Calculated results with some random noise added

[approximate hybrid DFT (HSE06)] diamond cubic silicon, Pt–S complex (PtSi–SSi): transition level (0/2-) above Ev = 0.97 eV
[approximate hybrid DFT (HSE06)] HfO2 (hafnia) (Pca21, no. 29), Si–Si complex (SiHf–SiHf): transition level (0/2-) above Ev = 4.18 eV
[approximate hybrid DFT (HSE06)] 4H-SiC (P63mc), Cl on C's site next to P on C's site: double donor level (2+/+) above Ev = 2.69 eV